| Crystal | Functional | Remark | Total dielectric constant (electronic + ionic) |
|---|---|---|---|
| amorphous Zr38Mo31Pb31 oxide | ML-r²SCAN | a learned potential made the glass | 18.7 |
| amorphous Si49C42N9 at 2.377 g/cm³ | ML-r²SCAN | a learned potential made the glass | 11.2 |
| amorphous Al55Si45 oxynitride with 63% N | ML-r²SCAN | a learned potential made the glass | 9.0 |
| a-Ge<sub>0.41</sub>Se<sub>0.33</sub>Si<sub>0.26</sub> | ML-r²SCAN | a learned potential made the glass | 15.3 |
| a-Si<sub>0.61</sub>Pb<sub>0.24</sub>B<sub>0.15</sub>O<sub>1.69</sub> | ML-r²SCAN | a learned potential made the glass | 6.98 |
| a-In<sub>0.69</sub>Ga<sub>0.21</sub>W<sub>0.1</sub>O<sub>1.65</sub> | ML-r²SCAN | a learned potential made the glass | 16.0 |
| a-Hf<sub>0.55</sub>B<sub>0.45</sub>O<sub>1.78</sub> | ML-r²SCAN | a learned potential made the glass | 11.8 |
| amorphous Si81Hf19 oxide | ML-r²SCAN | a learned potential made the glass | 5.23 |
| amorphous lanthanum calcium aluminum phosphorus oxynitride (Ca/(La+Ca+Al+P) = 0.21, Al/(La+Ca+Al+P) = 0.14, P/(La+Ca+Al+P) = 0.11, N/(N+O) = 0.1) | ML-r²SCAN | a learned potential made the glass | 19.6 |
| a-Sb<sub>0.41</sub>Te<sub>0.38</sub>Hf<sub>0.21</sub> | ML-r²SCAN | a learned potential made the glass | 31.0 |
| amorphous Fe63Ti24Zr13 oxide | ML-r²SCAN | a learned potential made the glass | 20.3 |
| a-Al<sub>0.77</sub>Li<sub>0.23</sub>O<sub>1.27</sub> | ML-r²SCAN | a learned potential made the glass | 8.1 |